Machine-learning estimates, not calculations

alpha-Al2O3 (space group R-3c), Ca_Al-F_i complex by surrogate HSE06 (remark: shallow levels aren't counted) => transition level above valence band (+1/0) 0.57 eV
diamond cubic Si, one Au atom in place of a host Si atom as a nearest neighbour of one Au atom in place of a host Si atom by ML-HSE06 (remark: shallow levels aren't counted) => thermodynamic charge transition level (+1/0) from the valence band 0.07 eV
3C-SiC, N at a site normally held by C directly beside the W_C substitutional defect by estimated HSE06 (remark: shallow levels aren't counted) => ε(+3/+2) referenced to the valence band edge 1.3 eV
ferroelectric orthorhombic HfO2, 1NN complex of Si substituting for O with the Mo-on-Hf substitution by estimated HSE06 (remark: shallow levels aren't counted) => thermodynamic -4/-6 level above the valence band 5.75 eV
Hf0.5Zr0.5O2 in hafnia's polar orthorhombic form, with Hf and Zr in alternate (001) planes, In-on-Hf substitution with Si occupying one Zr site as its nearest neighbour by ML-estimated HSE06 (remark: shallow levels aren't counted) => thermodynamic -1/-3 level above the valence band 5.23 eV
zinc-blende InP (space group F-43m), nearest-neighbour configuration of a vacant In site and one Li atom in place of a host In atom by ML-predicted HSE06 (remark: shallow levels aren't counted) => transition level above valence band (0/-1) 0.5 eV
cubic GaAs, one Mn atom in an interstitial position immediately neighbouring substitutional Se on the As site by ML-HSE06 (remark: shallow levels aren't counted) => transition level above valence band (+2/+1) 0.51 eV
β-Ga2O3, nearest-neighbour configuration of the Ga vacancy and the Ga vacancy by ML-HSE06 (remark: shallow levels aren't counted) => -4/-5 level, VBM-referenced 2.89 eV
diamond-cubic Ge (space group Fd-3m), complex of Zn occupying one Ge site and the Sn-on-Ge substitution at nearest-neighbour separation by surrogate HSE06 (remark: shallow levels aren't counted) => transition level above valence band (-1/-2) 0.18 eV
hexagonal La2O3, Ga substituting for La next to Sc at a site normally held by La by surrogate HSE06 (remark: shallow levels aren't counted) => location of ε(0/-2) above the valence band edge 4.38 eV
β-Si3N4, substitutional Al on the Si site and Al substituting for Si side by side by ML-estimated HSE06 (remark: shallow levels aren't counted) => transition level above valence band (-1/-2) 1.58 eV
alpha-quartz SiO2 (space group P3221), one Ge atom in place of a host Si atom adjacent to substitutional Fe on the Si site by surrogate HSE06 (remark: shallow levels aren't counted) => transition level above valence band (0/-1) 2.27 eV
wurtzite ZnO (space group P63mc), V_O-Ni_i complex by estimated HSE06 (remark: shallow levels aren't counted) => thermodynamic +3/+2 level above the valence band 0.6 eV
monoclinic ZrO2 (space group P21/c), one Co atom in an interstitial position next to Ca occupying one Zr site by ML-predicted HSE06 (remark: shallow levels aren't counted) => ε(+1/0) above the valence band maximum 1.72 eV
cassiterite (SnO2), complex of the Na interstitial and the Mg_Sn substitutional defect at nearest-neighbour separation by ML-HSE06 (remark: shallow levels aren't counted) => thermodynamic charge transition level (+1/0) from the valence band 0.57 eV
rhombohedral LaAlO3, manganese in place of one lanthanum atom beside carbon replacing an oxygen atom by ML-estimated HSE06 (remark: shallow levels aren't counted) => +2/+1 thermodynamic level (from VBM) 2.76 eV